ML-r²SCAN+rVV10 shifted to the HSE06 gap predicts that C$_{14}$H$_{14}$Pd$_{2}$I$_{2}$N$_{4}$ (C2/c) has a refractive index at 589 nm of 2.1. ML-r²SCAN+rVV10 shifted to the HSE06 gap predicts that Si$_{15}$H$_{9}$I$_{2}$N (P$\bar{1}$) has a refractive index at 589 nm of 2.9. ML-r²SCAN shifted to the HSE06 gap predicts that YGdO$_{2}$S (P3m1) has a refractive index at 589 nm of 2.2. ML-r²SCAN+rVV10 shifted to the HSE06 gap gives CaSeHI (C2/m) a refractive index at 589 nm of 2.0. ML-r²SCAN shifted to the HSE06 gap gives Mg$_{3}$Si$_{2}$Bi$_{6}$O$_{22}$ (P2$_{1}$/c) a refractive index at 589 nm of 2.3. ML-r²SCAN shifted to the HSE06 gap+SOC predicts that FrAgThCl6 (P-31c) has a refractive index at 589 nm of 1.7. ML-r²SCAN+U shifted to the HSE06 gap predicts that Cr$_{3}$V$_{4}$Al$_{3}$Na$_{4}$O$_{16}$ (P1) has a refractive index at 589 nm of 2.2. ML-r²SCAN shifted to the HSE06 gap predicts that BeCdO$_{2}$ (Pbca) has a refractive index at 589 nm of 2.0. ML-r²SCAN shifted to the HSE06 gap gives Sr2OsO6 (Fm-3m) a refractive index at 589 nm of 2.9. ML-r²SCAN+rVV10 shifted to the HSE06 gap gives In$_{10}$Te$_{6}$S$_{9}$ (Fddd) a refractive index at 589 nm of 3.1. ML-r²SCAN+rVV10 shifted to the HSE06 gap predicts that NbOAtBrCl (C2) has a refractive index at 589 nm of 2.9. ML-r²SCAN shifted to the HSE06 gap predicts that Al$_{2}$TeO$_{6}$ (Pnnm) has a refractive index at 589 nm of 1.8. ML-r²SCAN+U shifted to the HSE06 gap gives Fe$_{5}$La$_{3}$O$_{12}$ garnet a refractive index at 589 nm of 2.2. ML-r²SCAN+rVV10 shifted to the HSE06 gap predicts that C$_{6}$H$_{8}$Br$_{4}$O$_{6}$S$_{2}$ (C2/c) has a refractive index at 589 nm of 1.8. ML-r²SCAN shifted to the HSE06 gap predicts that CuHg2AlS4 (I-4) has a refractive index at 589 nm of 2.9. ML-r²SCAN shifted to the HSE06 gap predicts that V$_{2}$Sr$_{4}$S$_{9}$ (P$\bar{3}$c1) has a refractive index at 589 nm of 3.1.